Surrogate-model predictions

o-HfO₂ (Pca2₁), Cd–W complex (Cd_Hf–W_Hf) by ML-predicted HSE06 (remark: shallow levels aren't counted) → double acceptor level (-/2-) above E_v 3.88 eV